## InSrBTeSe2S (space group Cccm), neutral point defect V(Sr), in the strontium-rich limit
ML-r²SCAN+rVV10 results
formation energy: 6.5 eV

## GeWO4 (space group P-1)
ML-r²SCAN and HSE06 results
static dielectric constant: 23

## a-B11Co67Ta22
ML-r²SCAN results
remark: a learned potential made the glass; the modulus is about 15% above a fully relaxed glass's
Young's modulus: 179 GPa

## In0.0625Al0.1875Ga0.75N–Ga0.25Al0.75N heterointerface, strained to GaN (10−10)
ML-HSE06 + SOC results
remark: this method failed a lab check
electron barrier from the first layer into the second: 0.7 eV

## Cr(110) on BaO(110) (rock salt structure)
ML-r²SCAN+rVV10 with HSE06 band edges results
electron barrier: -0.1 eV

## CrB/c-BN(110) stack
ML-r²SCAN with HSE06 band edges results
remark: this method failed a lab check
electron barrier: 3.1 eV

## AgNbO3–K0.5Na0.5Ta0.25Nb0.75O3 heterointerface, strained to Sr0.5Pb0.5TiO3 (001)
an ML model of a dielectric-dependent hybrid + SOC results
remark: this method failed a lab check
electron barrier from the first layer into the second: 0.2 eV

## (101)-oriented Zn2La2O5 surface (space group Pnma)
an ML model of the study of adsorption in HSE06+D4 (starting from r²SCAN's structures) results
adsorption energy of F by HSE06+D4: 0.3 eV

## CaCo2O4 (space group Pnma)
ML-PBEsol results
bulk modulus: 222 GPa

## HgRb2Cl2F2 (space group I4/mmm)
ML-r²SCAN+rVV10 results
hole mass: 2.5 m_e

## amorphous As46B15S39
ML-r²SCAN with HSE06's shift results
remark: a learned potential made the glass; this method failed a lab check
predicted Tauc gap: 1.6 eV

## MnMgCsCl6 (space group C2), temp. 300 K
ML-r²SCAN+U+rVV10 results
isotopically pure lattice thermal conductivity: 0.8 W/(m K)

## LaGa3Pd2Sc2 (space group Cm)
ML-r²SCAN results
plasma frequency: 3.2 eV

## amorphous Si47Ta39Hf14 oxide
ML-r²SCAN results
remark: a learned potential made the glass
static dielectric constant: 9

## (103)-oriented Zn3PtBa4 surface (space group Pmm2)
ML-r²SCAN results
work function: 2.4 eV

## RbCu2P2 (space group I4/mmm)
ML-r²SCAN results
bulk modulus: 50 GPa

## U2AcRb3Te6 (space group C2/m)
ML-r²SCAN+rVV10 results
hole mass: 6 m_e

## a-HfSiO4 with a Hf3Sb overlayer
ML-r²SCAN results
remark: a learned potential made the glass
unrelaxed work of separation: 1.6 J/m²

## (131)-oriented Mg10Ag12Te3Au8Se2 surface (space group Cmmm)
ML-r²SCAN results
surface energy: 0.7 J/m²

## non-crystalline S35Sb7Se58
ML-r²SCAN+rVV10 results
remark: a learned potential made the glass
density: 3.6 g/cm³

## Al2Pd5La (space group Pmmn)
ML-PBEsol results
resistivity at 300 K: 21 μΩ cm

## Fm-3m CaF2(110) on P-6m2 InSe(0001)
ML-r²SCAN+rVV10 results
remark: this method failed a lab check
work of separation: 0.3 J/m²

## SrZrO3/K0.5Ag0.5Nb0.5Sb0.5O3 on SrTiO3(001)
an ML model of a dielectric-dependent hybrid + SOC results
remark: this method failed a lab check
hole barrier from the first layer into the second: -0.4 eV

## (0001)-oriented Tl3Ti6C4 surface (space group R3m)
ML-r²SCAN results
surface energy: 0.4 J/m²